Approximate values from a learned model for known or invented materials:

Q: What does ML-r2SCAN give for GaPa [I41/amd, no. 141]?
A: The phonon-limited resistivity at 300 K is 49 μΩ cm.

Q: What does ML-r2SCAN give for Au2PrSi3 [P6/mmm, no. 191]?
A: The phonon-limited resistivity at 300 K is 28.2 μΩ cm.